# Estimates from a network trained on simulations for real and hypothetical materials

Formula, Space group, Theory, Static dielectric constant κ
H1 Ho1 S1, "P-6m2, hexagonal", ML-r²SCAN, 13.7
MgInBiF6 (magnesium indium bismuth fluoride), "P-31c, trigonal", ML-r²SCAN+U and HSE06, 16.0
Ge1 S4 Sn1, "I-4, tetragonal", ML-r²SCANh, 8.0
Ag2 Cd1 Se4 Si1, "I-42m, tetragonal", ML-r²SCANh, 9.7
Nd2Ag2O2TeS, P4mm, ML-r²SCAN, 20.7
C9H10N4S2, Cmmm, ML-r²SCAN, 4.28
Ag2InFeO4, P-3m1, ML-r²SCAN, 11.6
LiGaTe2 (lithium gallium telluride), "Pmc21, orthorhombic", ML-r²SCAN+rVV10, 9.1
Lu5 N1 O2 Se4, "P-4, tetragonal", ML-r²SCAN, 17.3
Cl6 Cs4 I8 Mg1 Si2, "Cc, monoclinic", ML-r²SCAN, 5.93
Tl4ThSe4 (thallium thorium selenide), "C2/m, monoclinic", ML-r²SCAN and r²SCAN+rVV10, 22.4
Br1 Cl1 F2 K1 Rb1, "P-1, triclinic", ML-r²SCAN and HSE06, 6.8
As8 Ga4 Ge2 Mg1 Zn1, "Pc, monoclinic", ML-r²SCANh, 12.5
SrVO4·2H2O, "C2/c, monoclinic", ML-r²SCAN and r²SCAN+rVV10, 8.1
H4 N1 O4 Rb1 S1, "Pnma, orthorhombic", ML-r²SCAN, 5.81
Au3F8·2H2O, P-1, ML-r²SCAN+U and HSE06, 6.05
Pb2PdCl6 (lead palladium chloride), "P21/c, monoclinic", ML-r²SCAN and r²SCAN+rVV10, 22.6
B4 Ca1 S12 Sb2, "C2/c, monoclinic", ML-r²SCAN, 13.8
H6 Ni1 O6 Te4, "P21/c, monoclinic", ML-r²SCAN+U+rVV10 and HSE06, 8.4
NiZrSnO6 (nickel zirconium tin oxide), "P6322, hexagonal", ML-r²SCAN+U and HSE06, 19.5
Ca3Mg2Br4Cl6O20, P1, ML-r²SCAN, 6.8
Ge2 Mn1 S14 Sc6, "P3, trigonal", ML-r²SCAN and PBEsol+U, 18.5
Ag2B2SeO3, C2, ML-r²SCAN, 11.2
Mg2V3Fe10O25, P2/m, ML-r²SCAN+U and HSE06, 16.6